Properties predicted by machine learning for possibly hypothetical materials (not calculations).

crystal & theory & remark & result \\
\hline
a-HfSiO4 with a crystalline Zr3PbC4 metal gate, with 7 O/nm² at the interface & ML-r2SCAN & a learned potential made the glass & unrelaxed work of separation 1.4 J/m² \\
InxGa1−xP (x = 0.4375)/InxGa1−xP (x = 0.75) heterojunction, coherently strained to (001)-oriented In0.6875Al0.3125P & ML-HSE06 + spin-orbit coupling & this method failed a lab check & hole barrier from the first layer into the second 0.1 eV \\